Calculated results with some random noise added

{"compound": "β-Ga2O3", "space_group": "C2/m", "system": "Zr on Ga's site next to interstitial O", "method": "approximate HSE06", "complex binding energy (Fermi level at the conduction band minimum, energy released on pairing) [eV]": 2.05}